Surrogate-model predictions

Q: What does estimated HSE06 give for a complex of arsenic on the hafnium site and substitutional magnesium on the hafnium sublattice in monoclinic HfO2?
A: The binding energy (positive if they attract) (between neutral defects) is 2.64 eV.